Estimates for ideal, clean interfaces

Q: What does surrogate r²SCAN+rVV10 give for a Ti (10-10) [P63/mmc]/ZrGe (001) [Pnma] stack?
A: The interfacial work of separation is 3.21 J/m^2.

Q: What does surrogate r²SCAN+rVV10 give for a SrF2 (110) [Fm-3m]/BaZnO2 (01-12) [P3121] stack?
A: The interfacial work of separation is 0.99 J/m^2.